Estimates for ideal, clean interfaces

crystal & theory & remark & work of separation [J/m²] \\
\hline
LaRh$_2$(100) (Fd$\bar{3}$m)/TaRu(110) (P4/mmm) stack & estimated r²SCAN+rVV10 & - & 4.21 \\
Re(10$\bar{1}$0) (P6$_3$/mmc)/LuRh$_2$(111) (Fd$\bar{3}$m) stack & estimated r²SCAN+rVV10 & - & 4.56 \\
YNi$_2$(111) (Fd$\bar{3}$m)/SiC(110) (F$\bar{4}$3m) stack & estimated r²SCAN+rVV10 & this method failed a lab check: work of separation & 3.71 \\
W$_2$B(101) (I4/mcm)/HfO$_2$(001) (P4$_2$/nmc) stack & estimated r²SCAN+rVV10 & this method failed a lab check: work of separation & 2.45 \\
Pm-3m YPt3(100) on Fm-3m Co2FeAl(110) & estimated r²SCAN+rVV10 & - & 4.08 \\
P4/nmm TmOI(001) on Fm-3m HoN(100) & estimated r²SCAN+rVV10 & - & 0.39 \\
RuAl(100) (Pm$\bar{3}$m)/LiO(11$\bar{2}$0) (P6$_3$/mmc) stack & estimated r²SCAN+rVV10 & this method failed a lab check: work of separation & 4.18 \\
Ni$_3$Si(110) (Pm$\bar{3}$m)/PdTe(0001) (P6$_3$/mmc) stack & estimated r²SCAN+rVV10 & - & 3.48 \\